Surrogate-model predictions

beta-Ga2O3 (C2/m), interstitial F next to interstitial vanadium (V, which isn't a vacancy) | ML-estimated HSE06 hybrid DFT (remark: shallow levels aren't counted) | charge-state transition level (+1/0) referenced to the VBM: 3.58 eV
Si2N2O, interstitial F atoms carrying total charge +1, orthorhombic | surrogate HSE06 | rate-limiting migration barrier: 1.85 eV
HfZrO4 (Pc), Re_Zr substitution next to a Zr interstitial, an ordered alloy | ML-estimated HSE06 | binding energy of the pair in charge state +3: 0.89 eV
Sc2O3 (Ia-3), Fe_Sc with a neighbouring V_Sc carrying total charge -3, bixbyite | ML-estimated HSE06 | long-range migration barrier: 2.28 eV
rutile SnO2 (P42/mnm), vacancy left by a missing O atom and one S atom in place of a host O atom on neighbouring sites | ML-HSE06 | complex binding energy, S_O(+2) + v_O(+2) → S_O–v_O(+4): -0.48 eV
cubic CeO2, yttrium replacing a cerium atom beside copper in place of one cerium atom | ML-HSE06 (remark: shallow levels aren't counted) | +1/0 ionization level above the VBM: 0.58 eV
h-BN, first-neighbour pair formed by N substituting for B and an interstitial F atom | estimated HSE06 | binding energy (positive if they attract) (between neutral defects): 3.95 eV
germanium, silicon in place of one germanium atom paired with tin on the germanium site | surrogate HSE06 | binding energy, neutral complex from neutral partners: 0.01 eV
periclase (MgO), 1NN complex of a single Se atom replacing O with C occupying one O site | estimated HSE06 | complex binding energy for total charge -2: 0.52 eV
cubic Y2O3 (Ia-3), substitutional C on the O site and the O monovacancy on neighbouring sites | estimated HSE06 (remark: shallow levels aren't counted) | +8/+6 level relative to the VBM: 1.44 eV
monoclinic HfO2, Cr_i interstitial beside In replacing a Hf atom | ML-predicted HSE06 (remark: shallow levels aren't counted) | transition level above valence band (+2/+1): 2.45 eV
β-Si3N4, complex of the Ge-on-Si substitution and substitutional P on the Si site at nearest-neighbour separation | ML-predicted HSE06 (remark: shallow levels aren't counted) | -3/-5 thermodynamic level (from VBM): 5.65 eV
4H-silicon carbide, Te-for-Si substitution neighboring a vanadium-for-Si substitution | ML-HSE06 (remark: shallow levels aren't counted) | ε(0/1−) − Ev: 2.73 eV
CaF2 (Fm-3m), Ga_F bound to a nearest-neighbour F vacancy [-1], fluorite-type | surrogate HSE06 | diffusion barrier: 2.37 eV
wurtzite AlN (P63mc), nearest-neighbor pair of substitutional B on the Al sublattice and As substituting for N | surrogate HSE06 | binding energy (positive if they attract) (As_N(0) + B_Al(0) → As_N–B_Al(0)): 1.19 eV
CuAu-I ordered InGaAs2, Be_In-Mg_Ga complex, an ordered alloy | surrogate HSE06 (remark: shallow levels aren't counted) | transition level for 0/-2 relative to the VBM: 0.14 eV
zinc-blende GaAs (F-43m), vacancy on the Ga sublattice adjacent to substitutional P on the Ga site | estimated HSE06 (remark: shallow levels aren't counted) | transition level above valence band (0/-1): 0.28 eV
A-type La2O3, K substituting for La beside a Hf atom occupying a La site | surrogate HSE06 | binding energy for all-neutral constituents: 4.25 eV
α-Al2O3, B_Al-Ta_Al complex | ML-estimated HSE06 (remark: shallow levels aren't counted) | 0/-1 thermodynamic level (from VBM): 6.72 eV
wurtzite GaN (P63mc), Y on the Ga sublattice immediately neighbouring one Sn atom in place of a host Ga atom | ML-HSE06 | binding energy for Sn_Ga(+1) + Y_Ga(0) → Sn_Ga–Y_Ga(+1): -0.03 eV
SrTiO3, As atom at an interstitial site [+3], tetragonal | estimated r2SCAN | activation energy for migration: 1.08 eV
zinc-blende InP, vacant In site paired with a Na interstitial | ML-estimated HSE06 (remark: shallow levels aren't counted) | ε(-1/-2) above the valence band maximum: 0.47 eV
crystalline InGaZnO4, with Ga and Zn ordered in rows, single Ba atom replacing Ga adjacent to a single Si atom replacing O | ML-estimated HSE06 | reaction energy gain for Ba_Ga(-1) + Si_O(+2) → Ba_Ga–Si_O(+1): 1.92 eV
ZrO2, In_Zr–V_Zr complex [-5], tetragonal | ML-HSE06 | diffusion barrier: 2.83 eV